Q: What does ML-r²SCAN with HSE06 band edges give for a Ga-on-Se antisite in GaLiSe2 in I-42d (remark: further charges may be stable)?
A: The (0/-) defect level above the top of the valence band is 2.26 eV.